Predictions of a model fitted to DFT for known or invented materials

MoB₃As₅ (space group P6₃mc, #186), molybdenum-on-boron antisite (Mo(B)), at the chemical potential limit most favorable to the defect by ML-r²SCAN with HSE06 band edges (remark: further charges may be stable) -> formation energy for E_F in the middle of the band gap 3.5 eV
Sr₅B₄TeO₁₄ (space group P4/mnc, #128) by ML-r2SCAN -> static dielectric constant ε_0 13
Ag(111) on SnO2(110) (rutile structure) by ML-r²SCAN+rVV10 with HSE06 band edges -> Schottky barrier height for electrons -0.3 eV
Ca(OH)₂ in bilayer form by ML-r²SCAN+rVV10 (remark: this method failed a lab check) -> interlayer separation energy 0.46 J m-2